Provenance: each value below was estimated by a machine-learned model emulating the named method, and none was calculated or measured. Some random noise has been added.

Question: For the Au interstitial held at a complex of one vacancy and one N on adjoining lattice sites in diamond cubic Si, what is the interstitial detachment energy (cost of moving the added interstitial far from the cluster, all species neutral) in surrogate HSE? Answer: 5.04 eV.
Modelling GaN(10-10) covered first with 10.9 Si atoms per square nanometre and then with K(110) (remark: not checked against measurements) with surrogate r²SCAN, one finds that the work of adhesion (energy per area to part the interface into relaxed surfaces, leaving the impurity where the energy is lower) is 1.2 J/m2.
If surrogate HSE is used for interstitial Ru held at a vacancy with three Al on neighbouring lattice sites in diamond-cubic germanium, the resulting interstitial binding energy (relative to the existing neutral cluster and a distant neutral interstitial, positive if bound) is 3.01 eV.
With exchange and correlation described by surrogate r²SCAN, the relaxed separation work (lower of the values for leaving the impurity on the film or on the substrate) for the TiAl(101)-on-NiSi2(111) interface carrying S at a coverage of 0.50 ML (remark: not checked against measurements) is about 0.3 J/m2.
Surrogate HSE puts the binding energy (positive if they attract) (between neutral defects) for an interstitial hydrogen atom neighboring an interstitial tantalum atom in antiferrodistortive strontium titanate at 0.5 eV.
